Learned estimates of DFT results for materials that may not exist (not simulated directly).

1. orthorhombic GeMn2Sn (space group Cmcm, no. 63): ML-r²SCAN maximum magnetic moment on an individual atom 3.56 Bohr magnetons
2. Ca3Er2S6 (space group C2/m): ML-r²SCAN E 98 GPa
3. NaF3 (space group R-3c): ML-r²SCAN C12 12 GPa
4. TbCoSbH (space group P4/nmm): ML-r²SCAN (remark: 4f moments left out) magnitude of the spin polarization at the Fermi level 1.1 %
5. monoclinic AgCuPd6 (space group C2/m, no. 12): ML-r²SCAN absorptive part of the interband relative permittivity at 2 eV 17.9
6. monoclinic Au8SSe7Sr16 (space group Pc, no. 7): ML-r2SCAN+rVV10 lowest Drude plasma frequency 0.88 eV
7. Ba8RhAg2In (space group Cmmm): ML-r²SCAN reflectance at a wavelength of 550 nm 49.2 %
8. Rb6CaPb3Se8 (space group P21/c): ML-r2SCAN+rVV10 and r2SCAN C13 14 GPa
9. orthorhombic AgHf5In2 (space group Imm2, no. 44): ML-r²SCAN volume-normalised absorption cross-section of a small spherical particle in water over 700–1350 nm 5.09 μm²/μm³
10. tetragonal O6PbSn2 (space group I41/amd, no. 141): ML-r²SCAN predicted Eg^dir 0.86 eV
11. monoclinic AuHgMn3 (space group P21/m, no. 11): ML-r²SCAN magnetic moment 0.000 μB per atom
12. cubic Ga2ScSn (space group Fm-3m, no. 225): ML-r²SCAN C11 100 GPa